# Neural-network predictions (not calculations)

monoclinic Y4SiTeSe2 (#10)
functional: ML-r²SCAN+rVV10
solar absorptance αs (opaque): 59.5 %